Estimated by a model fitted to DFT

Calculations on the first-neighbour pair formed by Zr at a site normally held by Hf and the F_i defect in o-HfO2 (Pca21) with estimated HSE06 (remark: shallow levels aren't counted) yield a E(+1/0) − E_VBM of 0.68 eV.
With ML-estimated HSE06, we obtain for the Cu_Zn-Zr_Zn complex in wurtzite ZnO (P63mc) (remark: shallow levels aren't counted) a +2/+1 level relative to the VBM of 1.85 eV.
Calculations on the 1NN complex of the F interstitial with substitutional Ga on the In site in ZB InP with ML-estimated HSE06 yield an equilibrium binding energy at the conduction band's bottom of 0.04 eV.
With estimated HSE06, we obtain for a complex of C substituting for O and one Zn atom in place of a host Be atom at nearest-neighbour separation in wurtzite BeO (remark: shallow levels aren't counted) a transition level above valence band (+3/+2) of 1.35 eV.
With estimated r2SCAN, we obtain for P substituting C and migrating via a C vacancy in TiC (Fm-3m) (rock-salt) a migration enthalpy of 4.38 eV.
Calculations on substitutional Be on the Si site directly beside an interstitial N atom in 3C-SiC with estimated HSE06 yield a binding energy (positive if they attract) (Fermi level at mid-gap) of 2.67 eV.
Calculations on a complex of the Be-on-In substitution and F at a site normally held by O at nearest-neighbour separation in crystalline InGaZnO4, with Ga and Zn ordered in rows with ML-estimated HSE06 (remark: shallow levels aren't counted) yield a transition level for +2/+1 relative to the VBM of 0.07 eV.
With ML-HSE06, we obtain for one Te atom in place of a host O atom directly beside a single Sn atom replacing Sr in tetragonal SrTiO3 (I4/mcm) (remark: shallow levels aren't counted) a transition level below conduction band (+4/+2) of 1.99 eV.
With ML-predicted r2SCAN, we obtain for F_int in Ta (bcc) a migration barrier of 0.81 eV.
Calculations on Mg at an Al site paired with Te substituting for O in θ-Al2O3 (C2/m) with estimated HSE06 yield a binding energy of the +2 complex of 2.38 eV.
Calculations on the first-neighbour pair formed by an empty O lattice site and Fe at an interstitial site in α-quartz SiO2 with ML-estimated HSE06 yield an energy released by the reaction v_O(+2) + Fe_i(+1) → v_O–Fe_i(+3) of -1.43 eV.
With ML-predicted HSE06, we obtain for the F interstitial and a single Sn atom replacing Si on neighbouring sites in Si2N2O (Cmc21) a binding energy (positive if they attract) (Sn_Si(0) + F_i(-1) → Sn_Si–F_i(-1)) of 0.72 eV.
Calculations on mobile interstitial Zr with charge +4 in GaP (F-43m) (zinc-blende) with surrogate r2SCAN yield a long-range migration barrier of 1.86 eV.
Calculations on Hf substituting for Ga immediately neighbouring substitutional P on the O site in β-Ga2O3 with ML-predicted HSE06 yield a neutral complex dissociation energy of 1.66 eV.
Calculations on the interstitial Br atom in charge state +1 in Cu2O (cuprite) with ML-r2SCAN yield a rate-limiting migration barrier of 0.69 eV.
Calculations on Fe substituting for Hf with one Ag atom in place of a host Zr atom as its nearest neighbour in Hf0.5Zr0.5O2 in hafnia's polar orthorhombic form, with Hf and Zr in alternate (001) planes with ML-estimated HSE06 yield a binding energy (positive if they attract) (Ag_Zr(-3) + Fe_Hf(-1) → Ag_Zr–Fe_Hf(-4)) of -0.22 eV.